Machine-learning estimates, not calculations

We ran surrogate HSE06 on the Sc-on-Si substitution as a nearest neighbour of substitutional S on the Si site in 4H-SiC and found that its complex binding energy, S_Si(+2) + Sc_Si(-1) → S_Si–Sc_Si(+1) is 1.17 eV.